Approximate values: calculated results with some random noise added.

With the approximate r2SCAN functional, the Q_d for diffusion of niobium-site titanium via niobium vacancies in niobium works out to about 3.5 eV.
[approximate HSE06] The migration barrier for 3D percolation for As migration by the vacancy mechanism in GaN (P63mc, wurtzite, on N's site, paired with a vacancy of N, charge +1) is about 4.8 eV.
For In on Zn's site next to N on Se's site in zinc-blende ZnSe (F-43m), the E_bind (positive if bound) for Fermi level in the middle of the gap at the approximate HSE06 level of theory is 1.02 eV.
Applied to the LaOBr/Bi2Se3 vdW heterojunction (remark: this method failed a lab check: barrier for holes), approximate r²SCAN+rVV10 with HSE06 band edges gives the valence band lineup (Bi2Se3 measured from LaOBr) as 1.2 eV.
Approximate HSE06 (0/1−) charge transition level below the CBM for a vacant silicon site neighboring a substitutional germanium impurity at the silicon site in beta-silicon nitride (remark: Ge_Si–v_Si can rearrange into a lower defect): about 4.50 eV.
We consider a substitutional sodium impurity at the calcium site neighboring a substitutional lanthanum impurity at the calcium site in fluorite calcium fluoride (remark: the host may rearrange around La_Ca–Na_Ca(-2)), for which the approximate PBE0 (1−/2−) charge transition level above the VBM is 9.47 eV.
For carbon diffusing interstitially in zircon-type hafnium silicate (I41/amd, charge state +4), we find the approximate r2SCAN migration barrier E_m in the [0 0 1] direction to be 1.81 eV.
Entry for a vacant oxygen site neighboring a substitutional nitrogen impurity at the oxygen site in bixbyite scandium oxide: approximate HSE06 E_bind (positive if bound) for N_{O}[1−] + Vac_{O}[0] -> (N_{O}-Vac_{O})[1−] = about -0.36 eV.
In approximate r2SCAN, the GB segregation free energy associated with vanadium in hexagonal close-packed cobalt at 850 K is -0.18 eV.
Here the n-SBH for Th(100) [Fm-3m] on a MgSe(100) [Fm-3m] substrate (remark: this method failed a lab check: a barrier's change between two metals on one substrate) is given by approximate r²SCAN+rVV10 with HSE06 band edges as about -0.22 eV.
The predicted (1−/3−) charge transition level above the VBM for Lu on Hf's site next to Sn on Hf's site in monoclinic HfO2 (P21/c), using approximate r2SCAN, is 4.08 eV.
What does approximate HSE06 give for the E_bind (positive if bound) for neutral defects of substitutional silicon neighboring substitutional arsenic in diamond (carbon)? about -1.84 eV.
Based on approximate r2SCAN, the ΔE vs. main interface site (Si site, atomic layer 5 of Si) for S in place of Ge or Si at the interface of Si0.5Ge0.5 on Si(110) (1.19×10¹⁴ per cm²) (remark: the alloy is an ordered stand-in) is estimated at about 0.13 eV.
Approximate HSE06 (1−/2−) charge transition level below the CBM for a substitutional gallium impurity at the silicon site neighboring a substitutional boron impurity at the carbon site in 4H-silicon carbide (P63mc): 1.56 eV.
The table lists the approximate HSE06 (1+/0) charge transition level above the VBM for nitrogen at an interstitial site neighboring hydrogen at an interstitial site in 4H-silicon carbide as about 0.76 eV.
As for Ca on Zr's site next to N on O's site in monoclinic ZrO2 (P21/c), the lowest total energy found for defects 4.27 Å apart minus that of the nearest pair in the -3 charge state with approximate r2SCAN comes out at -0.25 eV.
Note that the approximate HSE06 impurity energy at the interface relative to the Si interior for the Si0.5Ge0.5/Si(111) heterostructure with an interfacial Ge or Si atom replaced by Sn (1.95 × 10¹⁴ atoms per square centimeter) (remark: the alloy is an ordered stand-in) is 0.0 eV.
